CuPd2AlSi2 (Pnma, #62), neutral copper vacancy, Cu-rich | ML-r2SCAN | defect formation enthalpy ΔH_f: 0.80 eV
Zr3Nb11N (P4/mmm), neutral Zr vacancy, Zr-rich | ML-r2SCAN | defect formation enthalpy ΔH_f: 2.85 eV
HfSe2 (P-3m1), neutral Hf vacancy, Hf-rich | ML-r2SCAN+rVV10 | defect formation enthalpy ΔH_f: 7.23 eV
CaCu3Al2 (Cmcm, #63), neutral calcium vacancy, Ca-rich | ML-r2SCAN | defect formation enthalpy ΔH_f: 2.60 eV
ordered Mg0.2Zn0.8Se (I-4, #82), neutral magnesium vacancy, Mg-rich | ML-r2SCAN+rVV10 | defect formation enthalpy ΔH_f: 5.15 eV
LuScO3 (R-3, #148), neutral oxygen vacancy, O-rich | ML-HSE06 | defect formation enthalpy ΔH_f: 6.95 eV
ZrTiMn8Ge2C4 (P-6m2, #187), neutral germanium vacancy, Ge-rich | ML-r2SCAN | defect formation enthalpy ΔH_f: 1.47 eV
In5AlO4 (P4/nmm), neutral Al vacancy, Al-rich | ML-r2SCAN | defect formation enthalpy ΔH_f: 6.41 eV
MoSc5N6 (C2/m, #12), neutral nitrogen vacancy, N-rich | ML-PBEsol | defect formation enthalpy ΔH_f: 3.06 eV
MoZn2 (P63/mmc, #194), neutral zinc vacancy, Zn-rich | ML-r2SCAN | defect formation enthalpy ΔH_f: 1.55 eV
HfVPd6 (Fm-3m, #225), neutral hafnium vacancy, Hf-rich | ML-r2SCAN | defect formation enthalpy ΔH_f: 4.07 eV
ScPdPtGa (F-43m, #216), neutral platinum vacancy, Pt-rich | ML-r2SCAN | defect formation enthalpy ΔH_f: 1.28 eV
Sc4Nb2In3N3 (C2/c), neutral N vacancy, N-rich | ML-r2SCAN | defect formation enthalpy ΔH_f: 4.52 eV
YCu3(OH)6Cl3 (P-3m1, #164), neutral copper vacancy, Cu-rich | ML-r2SCAN | defect formation enthalpy ΔH_f: 2.47 eV
Pt3Ga2 (Pmma, #51), neutral platinum vacancy, Pt-rich | ML-r2SCAN | defect formation enthalpy ΔH_f: 0.87 eV
MoRh3 (P63/mmc), neutral Mo vacancy, Mo-rich | ML-r2SCAN | defect formation enthalpy ΔH_f: 2.50 eV
HfTiP2Pd4 (I41/amd, #141), neutral palladium vacancy, Pd-rich | ML-r2SCAN | defect formation enthalpy ΔH_f: 1.29 eV
WOS (P-6m2, #187), neutral sulfur vacancy, S-rich | ML-r2SCAN+rVV10 | defect formation enthalpy ΔH_f: 3.38 eV
Ba5Pt2Ga2O5 (I4/mmm, #139), neutral oxygen vacancy, O-rich | ML-r2SCAN | defect formation enthalpy ΔH_f: 4.93 eV
Sc4LaPd5 (P4/mmm, #123), neutral scandium vacancy, Sc-rich | ML-r2SCAN | defect formation enthalpy ΔH_f: 2.11 eV
Ba2Cu2CoO2S2 (I4/mmm), neutral S vacancy, S-rich | ML-r2SCAN | defect formation enthalpy ΔH_f: 3.24 eV
ScCuAg (P4/nmm, #129), neutral scandium vacancy, Sc-rich | ML-r2SCAN | defect formation enthalpy ΔH_f: 2.62 eV
SmBiTe3 (R3m, #160), neutral tellurium vacancy, Te-rich | ML-r2SCAN+rVV10 | defect formation enthalpy ΔH_f: 2.13 eV
LiPt (P-6m2, #187), neutral lithium vacancy, Li-rich | ML-r2SCAN | defect formation enthalpy ΔH_f: 1.50 eV
Mg2SiO4 (R-3, #148), neutral silicon vacancy, Si-rich | ML-r2SCAN | defect formation enthalpy ΔH_f: 14.49 eV
Mg4TiN4 (C2/c, #15), neutral nitrogen vacancy, N-rich | ML-r2SCAN | defect formation enthalpy ΔH_f: 3.60 eV
HoScO3 (Pnma, #62), neutral oxygen vacancy, O-rich | ML-r2SCAN+U | defect formation enthalpy ΔH_f: 7.18 eV
Zr4TaZn5 (P4/mmm), neutral Zn vacancy, Zn-rich | ML-r2SCAN | defect formation enthalpy ΔH_f: 1.72 eV
IrMgSi2 (P21/m, #11), neutral iridium vacancy, Ir-rich | ML-r2SCAN | defect formation enthalpy ΔH_f: 3.59 eV
NdYB2N4 (C2, #5), neutral nitrogen vacancy, N-rich | ML-r2SCAN | defect formation enthalpy ΔH_f: 4.22 eV
ZrPd2Zn (Fm-3m, #225), neutral zinc vacancy, Zn-rich | ML-r2SCAN | defect formation enthalpy ΔH_f: 1.71 eV
YAu5 (P6/mmm, #191), neutral gold vacancy, Au-rich | ML-r2SCAN | defect formation enthalpy ΔH_f: 0.44 eV